Properties predicted by machine learning for materials that may not exist (not simulated directly).

Calculations on K in Ti at 600 K with ML-r2SCAN meta-GGA yield a grain-boundary segregation free energy ΔG_seg of -0.5 eV.